Approximate values from a learned model (not first-principles results):

When Cu at an interstitial site in anti-Ruddlesden–Popper Ca4Bi2O is calculated with an ML model of the study of a defect (r²SCAN+rVV10, against HSE06's band edges) (remark: further charges may be stable), the defect formation energy E_f (E_F at midgap, most favorable chemical potentials) is 1.2 eV.
When a Br atom occupying a S lattice site in Ca2P2S6 (P2_1/c) (at the allowed chemical potentials that minimize its formation energy) is calculated with ML-r²SCAN with HSE06 band edges (remark: further charges may be stable), the formation energy for E_F in the middle of the band gap is 1.6 eV.
When As vacancy in RbEuAsSe3 (P21/c) (in the growth that favours it most) is calculated with ML-r²SCAN with HSE06 band edges (remark: further charges may be stable), the formation energy for E_F in the middle of the band gap is 0.9 eV.
We ran ML-r²SCAN with HSE06 band edges on a Ga atom occupying a La lattice site in La3BeAlS7 (lanthanum beryllium aluminum sulfide) (P6_3) (at the allowed chemical potentials that minimize its formation energy) (remark: further charges may be stable) and found that its formation energy for E_F in the middle of the band gap is 1.6 eV.
We ran ML-r²SCAN with HSE06 band edges on a missing Ge atom in La3KGeS7 (P6_3) (at the allowed chemical potentials that minimize its formation energy) (remark: further charges may be stable) and found that its formation energy for E_F in the middle of the band gap is 1.8 eV.
When Al at an interstitial site in Ga2SiSe (I-42d) is calculated with an ML model of the study of a defect (r²SCAN, against HSE06's band edges) (remark: further charges may be stable), the defect formation energy E_f (E_F at midgap, most favorable chemical potentials) is 3.2 eV.
When interstitial H in BiSb3Te6 (R-3m) is calculated with an ML model of the study of a defect (r²SCAN+rVV10, against HSE06's band edges) (remark: further charges may be stable), the defect formation energy E_f (E_F at midgap, most favorable chemical potentials) is 1.7 eV.
We ran an ML model of the study of a defect (r²SCAN+rVV10, against HSE06's band edges) on V on Ga's site in GaP (P63mc) (remark: further charges may be stable) and found that its defect formation energy E_f (E_F at midgap, most favorable chemical potentials) is 1.5 eV.
When F on S's site in Nd10S19 (P42/n) (in the growth that favours it most) is calculated with ML-r²SCAN with HSE06 band edges (remark: further charges may be stable), the formation energy for E_F in the middle of the band gap is 1.1 eV.
We ran ML-r²SCAN with HSE06 band edges on H at an interstitial site in Na2Ga2SiP4 (P-42_1m) (at the allowed chemical potentials that minimize its formation energy) (remark: further charges may be stable) and found that its formation energy for E_F in the middle of the band gap is 1.3 eV.
When Cl on Se's site in Bi2Se3 (Pnma) (in the growth that favours it most) is calculated with ML-r²SCAN+rVV10 with HSE06 band edges (remark: further charges may be stable), the formation energy for E_F in the middle of the band gap is -0.2 eV.
When a Sr atom occupying an Ag lattice site in LiAgCdAl2S5 (C222) is calculated with an ML model of the study of a defect (r²SCAN+rVV10, against HSE06's band edges) (remark: further charges may be stable), the defect formation energy E_f (E_F at midgap, most favorable chemical potentials) is 1.5 eV.